Pa-3 MgTe2(100) on R-3 ZnSnF6(01-12) | ML-r2SCAN+rVV10 | interface dipole: -0.87 eV
Ca6PdO8 in Fm-3m, no. 225 | ML-HSE06 hybrid DFT | reflectance below the gap: 0.097
Hf3VGa8O4 in P1, no. 1 | ML-r2SCAN meta-GGA | states at Fermi level: 0.215 per eV per atom
Y6Pt2Te3S in P4/mmm, no. 123 | ML-r2SCAN meta-GGA | interband ε2 (1 eV): 13.6
Sc3Sn2Ru4W5 in P-3m1 | ML-r2SCAN meta-GGA | states at Fermi level with spin-orbit coupling: 0.491 per eV per atom
Ba3PbMg4F16 in P-3m1, no. 164 | ML-r2SCAN meta-GGA | mean longitudinal polar phonon: 36.1 meV
Rb2NaFeBr6 in Fm-3m, no. 225 | ML-r2SCAN+U shifted to the HSE06 gap | refractive index at 589 nm: 2.05
BiInSe3 in R3m, no. 160, As_Se defect | ML-HSE06 hybrid DFT (remark: further charges may be stable) | transition level below conduction band (0/-1): 1.17 eV
ZrO2 (101) (P4_2/nmc) with an InP (110) (F-43m) overlayer | ML-r2SCAN+rVV10 with HSE06 band edges | conduction offset (film less substrate): -1.34 eV
Ca3Pd7Al2 in R-3m, no. 166 | ML-r2SCAN meta-GGA | elastic constant (C44): 34.7 GPa
Mg3GeO in Pnma, no. 62, at 300 K | ML-r2SCAN+rVV10 | median speed (heat carriers): 3.11 km/s
Ca2GeO4 in I4/mmm, no. 139, vanadium incorporated on the calcium sublattice, in the growth that favours it most | ML-r2SCAN with HSE06 band edges (remark: further charges may be stable) | formation energy with Fermi level at valence band top (charge -1): 6.61 eV